{"compound": "Dy3Zr3Zn7Sn7", "space_group": "F-43m", "method": "ML-r2SCAN", "unscreened plasma energy of free electrons [eV]": 2.31}
{"compound": "Y3ScIn4Cu6", "space_group": "Cm", "method": "ML-r2SCAN", "least unscreened plasma energy over polarisations [eV]": 2.44}
{"compound": "BaPdTeO6", "space_group": "P312", "method": "ML-r2SCAN", "mean longitudinal polar phonon [meV]": 40.9}
{"compound": "Fe3Pd2Al3", "space_group": "Immm", "method": "ML-r2SCAN", "spin polarisation of current [%]": 51}
{"compound": "Zr4NiTe4S4", "space_group": "P2", "method": "ML-r2SCAN", "permittivity at 633 nm (ε1)": 7.6}
{"compound": "Sb9NbO25", "space_group": "I-4", "method": "ML-r2SCAN", "electron mass (in the ab plane) [m_e]": 0.40}
{"compound": "SiCuGa", "space_group": "Amm2", "method": "ML-r2SCAN", "highest plasma frequency [eV]": 6.35}
{"compound": "NbNi2Se6", "space_group": "C2/m", "method": "ML-r²SCAN+rVV10", "volume [Å³ per atom]": 20.5}
{"compound": "Na3(CO3)F", "space_group": "R-3c", "system": "at T = 300 K", "method": "ML-r2SCAN", "lattice thermal conductivity [W/(m K)]": 1.93}
{"compound": "CaSn2F6", "space_group": "P-1", "system": "Mg_F, growth conditions giving the lowest defect formation energy", "method": "ML-r²SCAN+rVV10 with HSE06 band edges", "remark": "further charges may be stable", "formation energy with Fermi level at valence band top (charge +2) [eV]": -0.87}
{"compound": "Sc8CBi3S4", "space_group": "R-3m", "method": "ML-r2SCAN", "interband ε2 (2 eV)": 12.0}
{"compound": "CsNa2ScO3", "space_group": "Pmmn", "method": "ML-r2SCAN", "electron polaron binding [meV]": 129}
{"compound": "LiThF5", "space_group": "I41/a", "method": "ML-r2SCAN", "hole mass (along c) [m_e]": 6.1}
{"compound": "Sr3Tl4Co4", "space_group": "Immm", "method": "ML-r2SCAN", "estimated band gap with spin-orbit coupling [eV]": 0.00}
{"compound": "CaSe", "space_group": "Fm-3m", "system": "N on Se's site, in the growth that favours it most", "method": "ML-r²SCAN+rVV10 with HSE06 band edges", "remark": "further charges may be stable", "formation energy with Fermi level at valence band top (charge +2) [eV]": 1.63}
{"compound": "Sc8Ga2Ag5Au2", "space_group": "I4/mmm", "method": "ML-r2SCAN", "interband ε2 (1.25 eV)": 14.2}